Estimated by a model fitted to DFT

ML-estimated HSE06 predicts that the nitrogen interstitial next to the vanadium interstitial in rutile (titanium dioxide) has a binding energy (positive if they attract) (N_i(-1) + vanadium_i(+1) → N_i–vanadium_i(0)) of 0.78 eV.
estimated HSE06 gives the 1NN complex of one In atom in place of a host C atom with a single Al atom replacing Si in 4H-SiC (P63mc) an energy lowering upon pairing, Al_Si(-1) + In_C(0) → Al_Si–In_C(-1) of 0.27 eV.
ML-estimated HSE06 gives the 1NN complex of an extra C atom between lattice sites with Be substituting for Ge in alpha-quartz GeO2 (P3121) a complex binding energy with E_F at the conduction band's bottom of 0.37 eV.
ML-estimated HSE06 gives the Mn_Ga-O_i pair in beta-Ga2O3 a binding energy (positive if they attract) (between neutral defects) of 0.52 eV.
ML-HSE06 predicts that Fe on Mo's site next to interstitial H in molybdenite (MoS2) (P63/mmc) has a stabilization energy of the pair in Fe_Mo(0) + H_i(-1) → Fe_Mo–H_i(-1) of 0.02 eV.
ML-predicted HSE06 predicts that B on C's site next to interstitial H in diamond has a binding energy (positive if they attract) (B_C(-1) + H_i(-1) → B_C–H_i(-2)) of -1.33 eV.
estimated HSE06 predicts that a single Be atom replacing Al and the In_Al substitutional defect side by side in α-Al2O3 has a E_B (neutral) of 0.23 eV.
surrogate HSE06 gives the 1NN complex of an extra H atom between lattice sites with As occupying one O site in monoclinic ZrO2 a binding energy (positive if they attract) (As_O(+5) + H_i(+1) → As_O–H_i(+6)) of -0.41 eV.